ML estimates (not simulated directly):

Calculations on tetragonal Zn2SeS (P-4m2) with ML-r2SCAN+SOC yield a magnitude of the conduction-band spin splitting of 0.0 meV.

Calculations on triclinic C14H18O12S2Zn (P-1) with ML-r2SCAN+SOC yield a magnitude of the conduction-band spin splitting of 0.0 meV.

Calculations on monoclinic Si(PoO3)2 (P2_1/c) with ML-r2SCAN+SOC yield a magnitude of the conduction-band spin splitting of 0.0 meV.

With ML-r2SCAN+SOC, we obtain for Mg4Zr3Nb2SnO16 (Pnma) a magnitude of the conduction-band spin splitting of 0.0 meV.

With ML-r2SCAN+SOC, we obtain for monoclinic Sr10H2N4O8Ba3 (C2/c) a magnitude of the conduction-band spin splitting of 0.0 meV.

Calculations on monoclinic Th4H14N2O6S2Sc (C2/c) with ML-r2SCAN+SOC yield a magnitude of the conduction-band spin splitting of 0.0 meV.

Calculations on tetragonal Tl2ZnGeS4 (I-42m) with ML-r2SCAN+SOC yield a magnitude of the conduction-band spin splitting of 0.1 meV.

Calculations on triclinic C5H13N3O4S (P-1) with ML-r2SCAN+SOC yield a magnitude of the conduction-band spin splitting of 0.0 meV.

Calculations on trigonal Ca2BaH6 (P-3m1) with ML-r2SCAN+SOC yield a magnitude of the conduction-band spin splitting of 0.0 meV.

Calculations on triclinic Cs2RbY2ScTe6 (P-1) with ML-r2SCAN+SOC yield a magnitude of the conduction-band spin splitting of 0.0 meV.

Calculations on triclinic K2Li2SiO4 (P-1) with ML-r2SCAN+SOC yield a magnitude of the conduction-band spin splitting of 0.0 meV.

Calculations on triclinic C7H17F3NOTa (P-1) with ML-r2SCAN+SOC yield a magnitude of the conduction-band spin splitting of 0.0 meV.

With ML-r2SCAN+SOC, we obtain for triclinic Ba3(VO)2(AsO4)4 (P-1) a magnitude of the conduction-band spin splitting of 0.0 meV.

With ML-r2SCAN+SOC, we obtain for monoclinic V4Ge27H30Br6O13 (P2/m) a magnitude of the conduction-band spin splitting of 0.0 meV.

With ML-r2SCAN+SOC, we obtain for rhombohedral NaCuCl2 (R-3m) a magnitude of the conduction-band spin splitting of 0.0 meV.

Calculations on orthorhombic RbKSi6As6 (Pmc2_1) with ML-r2SCAN+SOC yield a magnitude of the conduction-band spin splitting of 0.1 meV.

With ML-r2SCAN+SOC, we obtain for triclinic RbPaH2Br8 (P-1) a magnitude of the conduction-band spin splitting of 0.0 meV.

Calculations on Ba9Mg3Te7H17 (R3m) with ML-r2SCAN+SOC yield a magnitude of the conduction-band spin splitting of 0.2 meV.

With ML-r2SCAN+SOC, we obtain for C26H32B2N2P2 (P-1) a magnitude of the conduction-band spin splitting of 0.0 meV.

With ML-r2SCAN+SOC, we obtain for orthorhombic SrYCuTe3 (Pnma) a magnitude of the conduction-band spin splitting of 0.0 meV.

Calculations on hexagonal Na3Ca4(PO4)3(TeO3) (P6_3) with ML-r2SCAN+SOC yield a magnitude of the conduction-band spin splitting of 0.9 meV.

With ML-r2SCAN+SOC, we obtain for tetragonal Hf2NiRuSb2 (I-42d) a magnitude of the conduction-band spin splitting of 0.2 meV.

Calculations on triclinic C20H17NO2 (P1) with ML-r2SCAN+SOC yield a magnitude of the conduction-band spin splitting of 0.0 meV.

Calculations on orthorhombic Rb4Zn2SiGe (Amm2) with ML-r2SCAN+SOC yield a magnitude of the conduction-band spin splitting of 0.1 meV.